# Estimates from a network trained on simulations for materials that may not exist

LiCuCl3 (space group #178) by ML-r2SCAN+rVV10 => energy of the next same-spin conduction band above the lowest conduction band 0.01 eV
Mn2CrF8 (space group #12) by ML-r2SCAN+U => energy of the next same-spin conduction band above the lowest conduction band 0.85 eV
Na3Eu(SbO4)2 (space group #12) by ML-DFT-r2SCAN => energy of the next same-spin conduction band above the lowest conduction band 2.49 eV
CoSiO3 (space group #148) by ML-r2SCAN+U => energy of the next same-spin conduction band above the lowest conduction band 0.02 eV
Mn3CrP6Mo2O24 (space group #1) by ML-r2SCAN+U => energy of the next same-spin conduction band above the lowest conduction band 0.16 eV
CaFeScO4 (space group #11) by ML-r2SCAN+U => energy of the next same-spin conduction band above the lowest conduction band 0.02 eV
Be17Ni7O24 (space group Pmm2) by ML-DFT-r2SCAN => energy of the next same-spin conduction band above the lowest conduction band 0.04 eV
ScCrO3 (space group #15) by ML-r2SCAN+U => energy of the next same-spin conduction band above the lowest conduction band 0.04 eV